A fitted model's guesses for possibly hypothetical materials (not first-principles results):

According to ML-r²SCAN, K3LiCa2H8 [P21] has an effective mass of a hole (m*<sub>h</sub>) of 5 mₑ. At the ML-r²SCAN level, Na<sub>2</sub>CaInAgPdF<sub>10</sub> [P-1, no. 2] shows an effective mass of a hole (m*<sub>h</sub>) of 13 mₑ. At the ML-r2SCAN+rVV10 level, RbLiMnTe2 [I-4m2] shows an effective mass of a hole (m*<sub>h</sub>) of 1.1 mₑ. According to ML-r2SCAN+rVV10, RbBaOCl<sub>4</sub> [P2<sub>1</sub>/m, no. 11] has an effective mass of a hole (m*<sub>h</sub>) of 4 mₑ.